Calculated results with some random noise added

Task: estimate the approximate HSE06 result for a vacancy–N defect pair (V<sub>O</sub>–N<sub>O</sub>) in monoclinic hafnium oxide.
Answer: binding energy (positive if they attract) (N_O(-1) + v_O(+1) → N_O–v_O(0)) 0.76 eV

Q: What does approximate HSE06 give for a F–B defect pair (F<sub>i</sub>–B<sub>C</sub>) in 4H-silicon carbide [P6<sub>3</sub>mc, #186]?
A: The transition level above valence band (+2/+1) is 0.36 eV.